{"formula": "monoclinic magnesium calcium telluride MgCa2Te3", "sg": "Cc", "case": "point defect Al_Mg, in the growth that favours it most", "xc": "ML-r2SCAN with HSE06 band edges", "remark": "further charges may be stable", "midgap formation energy [eV]": 0.24}
{"formula": "monoclinic KBiP4O12", "sg": "P21/c", "case": "point defect S_O", "xc": "an ML model of the study of a defect (r2SCAN, against HSE06's band edges)", "remark": "further charges may be stable", "ΔE_f of the defect at midgap under optimal growth conditions for its formation [eV]": 0.82}